# Surrogate-model predictions for materials that may not exist

We ran ML-r²SCAN+rVV10 on LiRbHPO3 (C2) and found that its Young's modulus is 42.3 GPa.

When TiPaCsO5 (C2/c) is calculated with ML-r²SCAN, the energy separation between the two highest valence bands is 0.212 eV.